compound, symmetry, theory, result
Na3MgMn2C6, P1, ML-r²SCAN+U, energy difference from the first conduction band to the next with the same spin 0.29 eV
LaPdNi4, F-43m, ML-DFT (r2SCAN), imaginary permittivity ε″ at 633 nm 23.1
Pd2Au4Zn3, C2/m, ML-DFT (r2SCAN), intensity reflection coefficient at 450 nm 49.9 %
wolframite-type ZnMoO4, -, ML-r²SCAN+rVV10, theoretical density 5.89 g/cc